Machine-learning estimates, not calculations

Cs (110) on top of CsPbF3 (110) by surrogate r²SCAN+rVV10 (remark: this method failed a lab check: work of separation) => work of separation per unit area 0.27 J m⁻²
NdZn (110) on top of Ba2HfS4 (110) by surrogate r²SCAN+rVV10 (remark: this method failed a lab check: work of separation) => work of separation per unit area 1.23 J m⁻²
B2O3 (01−11)–Os (0001) interface by surrogate r²SCAN+rVV10 (remark: this method failed a lab check: a work of adhesion's change between two substrates) => interface separation energy 0.53 J m⁻²
Im-3m Li(100) on P6422 TaSi2(0001) by surrogate r²SCAN+rVV10 => work of separation per unit area 1.95 J m⁻²
Pd3Sn (110) on top of HfGeTe4 (010) by surrogate r²SCAN+rVV10 (remark: this method failed a lab check: work of separation) => work of separation per unit area 1.51 J m⁻²
ScAl3 (111) on top of hexagonal La (0001) by surrogate r²SCAN+rVV10 => work of separation per unit area 2.06 J m⁻²
YB4 (001) on top of K3As (0001) by surrogate r²SCAN+rVV10 (remark: this method failed a lab check: work of separation) => work of separation per unit area 2.16 J m⁻²
ZnSiAs2 (100) on top of Ge (100) by surrogate r²SCAN+rVV10 => work of separation per unit area 1.34 J m⁻²
TaNi3 (010) on top of Ca3SnO (100) by surrogate r²SCAN+rVV10 (remark: this method failed a lab check: work of separation) => work of separation per unit area 1.69 J m⁻²
LaRu2 (100) on top of Bi2Se3O10 (100) by surrogate r²SCAN+rVV10 (remark: this method failed a lab check: work of separation) => work of separation per unit area 4.71 J m⁻²
Ta2N (0001) on top of ilmenite-type CaSnO3 (0001) by surrogate r²SCAN+rVV10 (remark: this method failed a lab check: work of separation) => work of separation per unit area 2.49 J m⁻²
β-silicon nitride-type Si3N4 (0001)–Cd (0001) interface by surrogate r²SCAN+rVV10 (remark: this method failed its lab check) => interface separation energy 0.94 J m⁻²
TaO2 (100) on top of BiTi8O7 (010) by surrogate r²SCAN+rVV10 => work of separation per unit area 1.63 J m⁻²
Y2BiO2 (001) on top of CaHBr (001) by surrogate r²SCAN+rVV10 (remark: this method failed a lab check: work of separation) => work of separation per unit area 0.47 J m⁻²
graphite-type C (0001)–Mo (110) interface by surrogate r²SCAN+rVV10 (remark: this method failed its lab check) => interface separation energy 0.91 J m⁻²
P213 PdGa(100) on P42/mmc PtS(101) by surrogate r²SCAN+rVV10 (remark: this method failed a lab check: work of separation) => work of separation per unit area 1.77 J m⁻²
YPO4 (110) on top of BiO2 (100) by surrogate r²SCAN+rVV10 => work of separation per unit area 0.32 J m⁻²
PtSe2 (0001) on top of ilmenite-type CaSnO3 (0001) by surrogate r²SCAN+rVV10 (remark: this method failed a lab check: work of separation) => work of separation per unit area 0.43 J m⁻²
Ga (001) on top of Ag (110) by surrogate r²SCAN+rVV10 => work of separation per unit area 1.62 J m⁻²
Pna21 ZnSiN2(010) on P63mc CdSe(10-10) by surrogate r²SCAN+rVV10 => work of separation per unit area 0.69 J m⁻²
WC (10-10) on top of Ta (110) by surrogate r²SCAN+rVV10 => work of separation per unit area 6.13 J m⁻²
NdSb (100) on top of Te (10-10) by surrogate r²SCAN+rVV10 (remark: this method failed a lab check: work of separation) => work of separation per unit area 0.83 J m⁻²
P4/mmm FeNi(101) on I41/amd ZrSiO4(100) by surrogate r²SCAN+rVV10 (remark: this method failed a lab check: work of separation) => work of separation per unit area 1.12 J m⁻²
Fm-3m LaBi(100) on Pm-3m Ca3BiN(110) by surrogate r²SCAN+rVV10 (remark: this method failed a lab check: work of separation) => work of separation per unit area 0.62 J m⁻²
Ti3AlC2 (0001) on top of Ni3Si (111) by surrogate r²SCAN+rVV10 => work of separation per unit area 4.66 J m⁻²
Ta2GaC (0001) on top of TiSi2 (010) (Cmcm) by surrogate r²SCAN+rVV10 => work of separation per unit area 4.59 J m⁻²
ZrSe3 (101) on top of SrMg2As2 (0001) by surrogate r²SCAN+rVV10 => work of separation per unit area 0.49 J m⁻²
FeAl3Si2 (100) on top of CrO2 (110) by surrogate r²SCAN+rVV10 => work of separation per unit area 2.29 J m⁻²
CuZn(110) on HfC(110) (rock salt structure) by surrogate r²SCAN+rVV10 (remark: this method has passed no lab check, and failed one on pairs that react) => interface separation energy 3.47 J m⁻²
GeSe (100) on top of BaNiO3 (11-20) by surrogate r²SCAN+rVV10 => work of separation per unit area 0.75 J m⁻²
TiAl(101) on B-ended ScB2(0001) (aluminium diboride structure) by surrogate r²SCAN+rVV10 (remark: this method has passed no lab check, and failed one on pairs that react) => interface separation energy 5.6 J m⁻²
Cmce Ga(111) on Fm-3m BaF2(110) by surrogate r²SCAN+rVV10 (remark: this method failed a lab check: work of separation) => work of separation per unit area 0.61 J m⁻²